Machine-learning estimates, not calculations

surrogate r2SCAN+rVV10 gives Ca(001) on NiGe(011) (MnP structure) (remark: this method has passed no lab check, and failed one on pairs that react) an ideal work of separation (W_sep) of 2.26 J m⁻².
surrogate r2SCAN+rVV10 predicts that Pm-3m ErMg(100) on Pnma NiGe(001) has a separation work of 3.37 J m⁻².